Surrogate-model predictions

With ML-r²SCAN+rVV10, we obtain for I4/mmm TaNi2(112) on C2/m TaTe2(20-1) a work of separation of 1.68 J/m².
Calculations on V3B2(100) deposited on Sm2O2Te(103) with ML-r²SCAN+rVV10 (remark: this method failed a lab check: work of separation) yield a work of separation of 2.29 J/m².
With ML-r²SCAN+rVV10, we obtain for Ti(0001) deposited on CaSe(100) (remark: this method failed a lab check: work of separation) a work of separation of 1.25 J/m².
Calculations on TaSi2(10-10) deposited on Hf(0001) with ML-r²SCAN+rVV10 yield a work of separation of 4.22 J/m².
Calculations on Pd(111) deposited on MnP-structured NiGe(111) with ML-r²SCAN+rVV10 (remark: this method has passed no lab check, and failed one on pairs that react) yield a work of separation of 3.8 J/m².
Calculations on AgMg(110) deposited on Co-terminated FeSi-structured CoSi(111) with ML-r²SCAN+rVV10 (remark: this method has passed no lab check, and failed one on pairs that react) yield a work of separation of 2.27 J/m².
Calculations on Fm-3m Al(100) on Fd-3m NdPt2(100) with ML-r²SCAN+rVV10 yield a work of separation of 3.59 J/m².
Calculations on NbGe2(10-11) deposited on Mo5Si3(101) with ML-r²SCAN+rVV10 yield a work of separation of 3.24 J/m².
With ML-r²SCAN+rVV10, we obtain for P6/mmm VB2(10-12) on Pnnm OsP2(101) (remark: this method failed a lab check: work of separation) a work of separation of 3.71 J/m².
With ML-r²SCAN+rVV10, we obtain for HfTe3(001) deposited on CrB(021) a work of separation of 2.15 J/m².
With ML-r²SCAN+rVV10, we obtain for P63/mmc Pt2Si3(0001) on R-3m RbLaS2(10-14) (remark: this method failed a lab check: work of separation) a work of separation of 0.97 J/m².
With ML-r²SCAN+rVV10, we obtain for RhSi(100) deposited on FeRh(100) a work of separation of 3.85 J/m².
With ML-r²SCAN+rVV10, we obtain for CaTi2O4(001) deposited on Mg(10-11) a work of separation of 1.25 J/m².
With ML-r²SCAN+rVV10, we obtain for bcc W(110) deposited on Ti2N(210) a work of separation of 4.48 J/m².
Calculations on Cu(100) deposited on BiOF(001) with ML-r²SCAN+rVV10 (remark: this method failed a lab check: work of separation) yield a work of separation of 0.75 J/m².
Calculations on Pt3Si(10-1) deposited on Bi3Se4(0001) with ML-r²SCAN+rVV10 yield a work of separation of 1.04 J/m².